Estimated by a model fitted to DFT

Al(111)/AgCu₂PS₄(010) interface; surrogate r²SCAN+rVV10 (remark: this method failed a lab check: work of separation); work of separation: 0.79 J/m2
FeRh(100)/ZrSe₃(001) interface; surrogate r²SCAN+rVV10 (remark: this method failed a lab check: work of separation); work of separation: 2.14 J/m2
Ni₃Se₂(101̄1)/PdCu₃(100) interface; surrogate r²SCAN+rVV10; work of separation: 1.96 J/m2
ZrPtGe(001)/Ag₂BaS₂(101̄1) interface; surrogate r²SCAN+rVV10 (remark: this method failed a lab check: work of separation); work of separation: 1.31 J/m2
TiC(100)/LaMg₂(100) interface; surrogate r²SCAN+rVV10; work of separation: 2.22 J/m2
Al(001) on SrMoO4(001) (scheelite structure); surrogate r²SCAN+rVV10 (remark: this method failed a lab check: a work of adhesion's change between two substrates); work of separation: 0.58 J/m2
La₁₀Si₈O₃(101̄0)/HfMo₂(111) interface; surrogate r²SCAN+rVV10; work of separation: 3.31 J/m2
Nb₂AlC(0001)/CaF₂(110) interface; surrogate r²SCAN+rVV10 (remark: this method failed a lab check: work of separation); work of separation: 0.88 J/m2
BaAgSb(101̄0)/Na₂Te(110) interface; surrogate r²SCAN+rVV10; work of separation: 0.46 J/m2
Pmc21 AlInN2(010) [wurtzite (10-10)] on P-3m1 SrZn2As2(10-11); surrogate r²SCAN+rVV10; work of separation: 1.33 J/m2
Ag₂ZnSiO₄(010)/PtF₄(110) interface; surrogate r²SCAN+rVV10; work of separation: 1.5 J/m2
Pt₃Sn(111) deposited on C-ended Ti₃AlC(001) (antiperovskite structure); surrogate r²SCAN+rVV10 (remark: this method has passed no lab check, and failed one on pairs that react); work of separation: 3.52 J/m2
LaRu₂(110)/YMg(110) interface; surrogate r²SCAN+rVV10; work of separation: 2.92 J/m2
Mo₃Ge(100)/HgI₂(001) interface; surrogate r²SCAN+rVV10 (remark: this method failed a lab check: work of separation); work of separation: 1.66 J/m2
RbN₃(001)/SrS(100) interface; surrogate r²SCAN+rVV10; work of separation: 0.46 J/m2
Tc(0001)/ZnGeAs₂(110) interface; surrogate r²SCAN+rVV10 (remark: this method failed a lab check: work of separation); work of separation: 2.59 J/m2